Approximate values from a learned model for possibly hypothetical materials.

Q: What does ML-r2SCAN+rVV10 give for OPbS (Cmmm)?
A: The 66 component of the elastic stiffness tensor in Voigt notation is 15.5 GPa.

Q: What does ML-r²SCAN give for Ag8GeP2SbSn (Cmm2)?
A: The 66 component of the elastic stiffness tensor in Voigt notation is 20.6 GPa.

Q: What does ML-r²SCAN give for the In-Pd-Au compound InPd4Au4 (I4/mmm)?
A: The 66 component of the elastic stiffness tensor in Voigt notation is 27.7 GPa.

Q: What does ML-r²SCAN give for the Al-Ir compound AlIr8 (I4)?
A: The 66 component of the elastic stiffness tensor in Voigt notation is 175.6 GPa.